{"compound": "HfRh in contact with GaN(10-10)", "method": "ML-r2SCAN", "interfacial energy per unit area (γ_int) [J/m²]": -0.08}
{"compound": "BS", "space_group": "R-3m", "system": "interstitial Sr, in the growth that favours it most", "method": "ML-r2SCAN+rVV10 with HSE06 band edges", "remark": "further charges may be stable", "defect formation energy with E_F halfway between the VBM and CBM [eV]": 6.50}